ML-GGA-PBEsol predicts that intermetallic AlZn [Pm-3m] has a formation energy of 0.03 eV atom⁻¹.

ML-GGA-PBEsol gives intermetallic Pd3Ga2Al2Cd4 [Cmmm] a formation energy of -0.37 eV atom⁻¹.